Estimates for ideal, clean interfaces

We ran ML-predicted r2SCAN+rVV10 on Ho(0001) (P6$_{3}$/mmc) on top of ZrO$_{2}$(101) (P4$_{2}$/nmc) (remark: this method failed a lab check: work of separation) and found that its work of separation is 2.2 J/m².
When Si$_{2}$N$_{2}$O(110) (sinoite structure) covered by Cd(0001) is calculated with ML-predicted r2SCAN+rVV10 (remark: this method failed its lab check), the work of separation is 0.9 J/m².